# Neural-network predictions for possibly hypothetical materials

Cs8Ag4Hg4Br5Cl15 (space group Cmc21) by ML-r²SCAN+rVV10 => electron density-of-states effective mass 0.47 m₀
Pm-3m LuPd(110) on Fm-3m NaH(100) by ML-r²SCAN+rVV10 => shortest interatomic distance across the interface 2.07 Å
V4TaS8 (space group R3m) by ML-r2SCAN => product of electrical resistivity ρ and carrier mean free path λ 106 ×10⁻¹⁶ Ω m²
Au3PS3 (space group R3c, no. 161) by ML-r2SCAN => highest lattice vibrational frequency 497 cm^-1